Estimates, from a fitted model

Columns: ML-estimated Debye θ [kelvins]; ML-estimated highest phonon frequency [cm⁻¹]; ML-estimated volume per atom [Å³]; ML-estimated total thermal conductivity [W/(cm K)]; ML-estimated heat of formation [eV per atom]
NbFe<sub>4</sub>As<sub>12</sub> | 440 346 16.1 0.034 -0.29
GdRhAl<sub>4</sub>Sn<sub>2</sub> | 320 349 20 0.16 -0.60
SmO2 | 420 706 13.4 0.050 -3.27
Ba0.2Sr0.8Pb3 | 130 131 32 0.14 -0.43
Mg3Al2Si6O18 | 750 1134 11.8 0.066 -3.24
SrGe<sub>3</sub>Au | 260 213 21 0.28 -0.41
Ce<sub>0.05</sub>La<sub>0.95</sub>Os<sub>4</sub>As<sub>12</sub> | 360 301 18.3 0.039 -0.43
Pd3Au7 | 200 169 16.2 1.9 -0.08